Estimated by a model fitted to DFT

formula  theory  work of separation per unit area [J/m²]
Cmc21 WP2(111) on Fm-3m Cu(111)  ML-predicted r2SCAN+rVV10  2.61